Machine-learning estimates, not calculations

crystal & system & theory & binding energy in the neutral charge state [eV] \\
\hline
monoclinic ZrO2 & one S atom in place of a host O atom and the Ba_Zr substitutional defect side by side & estimated HSE06 & 2.5 \\